ML-r²SCAN+rVV10 predicts that the Cd5As2I4(111) surface (Cm, No. 8) has a surface energy σ of 0.32 J m-2.

ML-HSE06 + spin-orbit coupling predicts that the GaP0.375Sb0.625/In0.375Ga0.625P interface on a (001) GaAs substrate (remark: this method failed a lab check) has a VBO (first layer relative to the second layer) of 1.08 eV.

ML-DFT-r2SCAN gives Ga4Mo5AsS (R3m, No. 160) a formation energy per atom of -0.22 eV per atom.

ML-DFT-r2SCAN gives Hf2InN (R3m, No. 160) a plasma frequency ωp of 4.16 eV.

ML-r²SCAN+rVV10 with HSE06 band edges gives the VTe2/monolayer Bi2Te3 junction (remark: this method failed a lab check) an n-type Schottky barrier height of -0.18 eV.

ML-r²SCAN+rVV10 with HSE06 band edges predicts that I4/mmm K2MgH4(001) on P-3m1 La2O2Se(0001) has a VBO (film relative to the substrate) of -0.42 eV.

ML-r²SCAN and r²SCAN+rVV10 predicts that CaHgTe2 (P-4m2, No. 115) has a static relative permittivity of 13.3.

ML-HSE06+D3 gives HfNiSb (F-43m, No. 216) a predicted bandgap energy of 0.00 eV.

ML-DFT-r2SCAN predicts that Hg6Si2O7 (C2/m) has a static relative permittivity of 11.5.

ML-r²SCAN with hybrid band edges, after melting in r²SCAN predicts that a-Y2O3 on a Si substrate (remark: this method failed a lab check) has a CBO (insulator minus the semiconductor) of 1.56 eV.

ML-r²SCAN+rVV10 gives RaIn2P2 (P63/mmc) a conduction-band effective mass of 0.100 m₀.

ML-r²SCAN+rVV10 predicts that La(111) on BaF2(110) (remark: this method failed a lab check) has an ideal work of separation (W_sep) of 0.69 J m-2.

ML-DFT-r2SCAN gives the Pt8Cu(101) surface (I4/mmm, No. 139) a surface energy σ of 1.92 J m-2.

ML-DFT-HSE06 predicts that LaAgV4O12 (P2_1/c, No. 14) has a predicted bandgap energy of 3.34 eV.

ML-r²SCAN+rVV10 with HSE06 band edges predicts that monolayer Sb2Te3 on IrTe2 (remark: this method failed a lab check) has an n-type Schottky barrier height of 0.23 eV.

ML-r²SCAN+rVV10 gives Ga(010) on Mo2C(111) (remark: this method failed a lab check) an ideal work of separation (W_sep) of 2.88 J m-2.